A fitted model's guesses for real and hypothetical materials (not calculations)

Within ML-r²SCAN+U, AgFeF₃ (space group Cmcm, no. 63) (calculated at 300 K) is found to have an isotopically pure lattice thermal conductivity of 2.20 W m-1 K-1.
Within ML-r²SCAN+rVV10, amorphous Ge13Sb9Se58Te20 (remark: a learned potential made the glass) is found to have a gravimetric density of 4.78 g/cm3.